Sc2Cu4CdGe3 (scandium copper cadmium germanide) (P-4m2); ML-r2SCAN; formation energy -0.34 eV per atom
K3Pd intermetallic (C2/m); ML-r2SCAN; formation energy 0.01 eV per atom
Dy3Ta3Ga8 intermetallic (Imm2); ML-r2SCAN; formation energy -0.51 eV per atom
CaGdCuS3 (Cmcm); ML-r2SCAN; formation energy -1.88 eV per atom